Properties predicted by machine learning for real and hypothetical materials

| crystal | space group | case | method | formation energy [eV] |
|---|---|---|---|---|
| Hf29Ti3Te2N29 | C2/m | neutral Te vacancy, Te-rich | ML-DFT-PBEsol | 0.76 |
| LiSr2Tl | P4/ncc | neutral Li vacancy, Li-rich | ML-DFT-r2SCAN | 0.63 |
| WSc6O12 | R-3, rhombohedral | neutral W vacancy defect (Vac_W), W-rich | ML-DFT-r2SCAN | 15.95 |
| Cu2HoGe2 | I4/mmm, tetragonal | neutral Ge vacancy defect (Vac_Ge), Ge-rich | ML-DFT-r2SCAN | 1.96 |
| MgTeO4 | Pnc2, orthorhombic | neutral O vacancy defect (Vac_O), O-rich | ML-DFT-HSE06 | 2.30 |
| W2BiNaO8 | C2/m, monoclinic | neutral O vacancy defect (Vac_O), O-rich | ML-DFT-r2SCAN | 4.56 |
| BiW2BaSb | P2_1/m, monoclinic | neutral Ba vacancy defect (Vac_Ba), Ba-rich | ML-r²SCAN+rVV10 | 3.22 |
| MnAu6Y4S10 | P-1, triclinic | neutral S vacancy defect (Vac_S), S-rich | ML-DFT-r2SCAN | 1.79 |
| Cu2ScBP2O10 | P2_1/m, monoclinic | neutral B vacancy defect (Vac_B), B-rich | ML-r²SCAN+U | 9.94 |
| MnBe4O5 | Cmc2_1, orthorhombic | neutral O vacancy defect (Vac_O), O-rich | ML-r²SCAN+U | 6.74 |
| Sn6V15Sb4 | P4/mmm, tetragonal | neutral vanadium vacancy defect (Va_V), V-rich | ML-DFT-r2SCAN | 0.56 |
| GaS | P6_3mc, hexagonal | neutral S vacancy defect (Vac_S), S-rich | ML-r²SCAN+D4 | 3.23 |
| Ga5Y3O12 | Ia-3d, cubic | neutral Ga vacancy defect (Vac_Ga), Ga-rich | ML-DFT-r2SCAN | 9.13 |
| RhV2S4 | C2/m | neutral Rh vacancy, Rh-rich | ML-DFT-r2SCAN | 0.80 |
| UFe3B2 | P6/mmm | neutral Fe vacancy, Fe-rich | ML-DFT-r2SCAN | 1.98 |
| ZrYGe | P4/nmm, tetragonal | neutral Ge vacancy defect (Vac_Ge), Ge-rich | ML-DFT-r2SCAN | 3.81 |
| BaTi(PO4)2 | C2/m | neutral P vacancy, P-rich | ML-DFT-r2SCAN | 12.28 |
| CoHfB2O6 | R-3, rhombohedral | neutral Co vacancy defect (Vac_Co), Co-rich | ML-DFT-r2SCAN | 5.06 |
| Ti6CN2 | P4_2/mnm, tetragonal | neutral N vacancy defect (Vac_N), N-rich | ML-DFT-r2SCAN | 4.87 |
| W3S4 | R-3, rhombohedral | neutral W vacancy defect (Vac_W), W-rich | ML-DFT-r2SCAN | 2.38 |
| CZr4N5 | I4/m, tetragonal | neutral N vacancy defect (Vac_N), N-rich | ML-DFT-r2SCAN | 0.43 |
| SbBSeS3 | P-1, triclinic | neutral S vacancy defect (Vac_S), S-rich | ML-r²SCAN+rVV10 | 1.13 |
| Ag2CdSnSe4 | I-42m | neutral Sn vacancy, Sn-rich | ML-DFT-r2SCAN | 3.46 |
| orthorhombic SnCa2 | - | neutral Ca vacancy defect (Vac_Ca), Ca-rich | ML-r²SCAN+rVV10 | 2.14 |